# Learned estimates of DFT results for possibly hypothetical materials (not first-principles results)

ML-r2SCAN+rVV10 with HSE06 band edges gives the P4/nmm HfSiS(001)/Pnma Mg2SiO4(010) contact (remark: this method failed a lab check) a φBn of 3.19 eV.
ML-r2SCAN+rVV10 with HSE06 band edges gives the Fm-3m Al(110)/I4_1/amd Mg2NF(001) contact (remark: this method failed a lab check) a φBn of 1.07 eV.
ML-r2SCAN+rVV10 with HSE06 band edges gives Pnma Ir2Si(010) on Pnma CaZrO3(010) (remark: this method failed a lab check) a φBn of 2.33 eV.
ML-r2SCAN+rVV10 with HSE06 band edges gives the P4/mmm TiAl(110)/C2/c SrSiO3(100) contact, lattice match 3 (remark: this method failed a lab check) a φBn of 1.45 eV.
ML-r2SCAN+rVV10 with HSE06 band edges predicts that I4/mmm MoSi2(001) on P21/m ZrSe3(001) (remark: this method failed a lab check) has a φBn of 0.21 eV.
ML-r2SCAN+rVV10 with HSE06 band edges gives Fm-3m Ca(100) on P63mc GaN(10-10) (remark: this method failed a lab check) a φBn of 1.15 eV.
ML-r2SCAN+rVV10 with HSE06 band edges predicts that the Fd-3m Ti2C(110)/Fm-3m CaS(100) contact, lattice match 2 (remark: this method failed a lab check) has a φBn of 0.48 eV.
ML-r2SCAN+rVV10 with HSE06 band edges predicts that the P6_3/mmc Cd(0001)/R-3m Bi2Se3(0001) contact (remark: this method failed a lab check) has a φBn of -1.02 eV.
ML-r2SCAN+rVV10 with HSE06 band edges predicts that the Fm-3m Au(100)/Fdd2 Sr3P4(100) contact, lattice match 3 (remark: this method failed a lab check) has a φBn of 0.57 eV.
ML-r2SCAN+rVV10 with HSE06 band edges gives the P4/nmm ZrSiSe(001)/P6_3mc ZnS(0001)B [4H polytype] contact, lattice match 2 (remark: this method failed a lab check) a φBn of 1.47 eV.
ML-r2SCAN+rVV10 with HSE06 band edges predicts that the P6_3/mmc Cr2AlC(0001)/F-43m GaP(110) contact (remark: this method failed a lab check) has a φBn of 1.00 eV.
ML-r2SCAN+rVV10 with HSE06 band edges gives the P6_3/mmc Be(0001)/R-3m RbYS2(10-14) contact (remark: this method failed a lab check) a φBn of 1.35 eV.
ML-r2SCAN+rVV10 with HSE06 band edges predicts that the Fm-3m Al(111)/Pnma SrTa2O6(101) contact (remark: this method failed a lab check) has a φBn of 0.64 eV.
ML-r2SCAN+rVV10 with HSE06 band edges gives the Pnma Ni2Si(101)/P3_221 SiO2(10-10) contact (remark: this method failed a lab check) a φBn of 3.87 eV.
ML-r2SCAN+rVV10 with HSE06 band edges predicts that the Pm-3m TiIr3(100)/Pm-3m KMgF3(100) contact (remark: this method failed a lab check) has a φBn of 3.54 eV.
ML-r2SCAN+rVV10 with HSE06 band edges gives the Fm-3m Pt(111)/P-3m1 Pr2O2S(0001) contact (remark: this method failed a lab check; 4f levels left out) a φBn of 2.23 eV.
ML-r2SCAN+rVV10 with HSE06 band edges predicts that P4/mmm NbIr(101) on I4/mmm Bi2O2Te(103) (remark: this method failed a lab check) has a φBn of -0.40 eV.
ML-r2SCAN+rVV10 with HSE06 band edges gives the C2/m CuAl(001)/I-42d AgAlTe2(110) contact, lattice match 2 (remark: this method failed a lab check) a φBn of 1.06 eV.
ML-r2SCAN+rVV10 with HSE06 band edges predicts that Fm-3m La(111) on P41212 TeO2(101) (remark: this method failed a lab check) has a φBn of 1.02 eV.
ML-r2SCAN+rVV10 with HSE06 band edges predicts that the Pnma Ni2Si(100)/Cc Cu2SiSe3(010) contact (remark: this method failed a lab check) has a φBn of 0.79 eV.
ML-r2SCAN+rVV10 with HSE06 band edges gives the I4_1md TaAs(001)/Pnma CaH2(100) contact (remark: this method failed a lab check) a φBn of 1.15 eV.
ML-r2SCAN+rVV10 with HSE06 band edges gives the R-3m Sb(0001)/Fm-3m Cs2PtCl6(111) contact, lattice match 2 (remark: this method failed a lab check) a φBn of 0.56 eV.
ML-r2SCAN+rVV10 with HSE06 band edges gives the Pnnm PtGe2(101)/P6_3/mmc BN(0001) contact (remark: this method failed a lab check) a φBn of 3.04 eV.
ML-r2SCAN+rVV10 with HSE06 band edges gives the P6_3/mmc Tm(10-11)/Pmc2_1 AlGaN2(010) [wurtzite (10-10)] contact (remark: this method failed a lab check; 4f levels left out) a φBn of 1.72 eV.
ML-r2SCAN+rVV10 with HSE06 band edges predicts that R-3m SrSn2As2(0001) on P42/mnm TiO2(100) (remark: this method failed a lab check) has a φBn of 0.39 eV.
ML-r2SCAN+rVV10 with HSE06 band edges gives the Pm-3m HoRh(110)/R-3m SrCN2(01-12) contact (remark: this method failed a lab check; 4f levels left out) a φBn of 1.30 eV.
ML-r2SCAN+rVV10 with HSE06 band edges predicts that the Fm-3m Th(100)/Pnma Cd2GeAs4(100) contact (remark: this method failed a lab check) has a φBn of 0.33 eV.
ML-r2SCAN+rVV10 with HSE06 band edges gives the Fddd TiSi2(001)/I-42d ZnSnP2(100) contact (remark: this method failed a lab check) a φBn of 1.02 eV.
ML-r2SCAN+rVV10 with HSE06 band edges predicts that the Im-3m W(110)/C2/c SrSiO3(11-1) contact (remark: this method failed a lab check) has a φBn of 1.95 eV.
ML-r2SCAN+rVV10 with HSE06 band edges predicts that the Fm-3m Au(100)/P2_1/c Ba2TiO4(010) contact (remark: this method failed a lab check) has a φBn of 3.80 eV.
ML-r2SCAN+rVV10 with HSE06 band edges predicts that Pm-3m LaMg(110) on F-43m CdS(110) (remark: this method failed a lab check) has a φBn of -0.14 eV.
ML-r2SCAN+rVV10 with HSE06 band edges predicts that Fm-3m Ag(111) on Fm-3m SrSe(100) (remark: this method failed a lab check) has a φBn of 0.95 eV.